Crystal, Functional, Remark, Predicted Tauc gap [eV]
glassy Si20.9B7.4P5.4O66.3, ML-r2SCAN with HSE06's shift, a learned potential made the glass; this method failed a lab check, 7.96